Machine-learning estimates for real and hypothetical materials (not first-principles results).

Within ML-r2SCAN shifted to the HSE06 gap with spin–orbit coupling, BaBi2S4 [R-3m] is found to have an α_dir(589 nm) of 15.6 per μm.
SrAg2TiS4 [I-42m] was studied in ML-r2SCAN, where its atomic volume equals 23.3 Å³/atom.
A Tb substitutional on Cd in CdNa6Cl8 [Fm-3m] was studied in ML-r2SCAN with HSE06 band edges (remark: further charges may be stable; 4f levels left out), where its donor ionization energy (+/0) equals 1.06 eV.
the Pa (101)/HfSi (001) interface was studied in ML-r2SCAN+rVV10, where its Φ(Pa) − Φ(HfSi) equals -0.18 eV.